Estimated by a model fitted to DFT

Task: estimate the ML-estimated HSE06 result for substitutional F on the C site paired with a vanadium interstitial in 4H-carborundum.
Answer: binding energy (positive if they attract) (between neutral defects) 2.8 eV

Q: What does ML-predicted HSE06 give for Cd on Hf's site next to a vacancy of Hf in monoclinic HfO2 in P21/c?
A: The complex binding energy with E_F at the host's own trapped hole's level is 0.2 eV.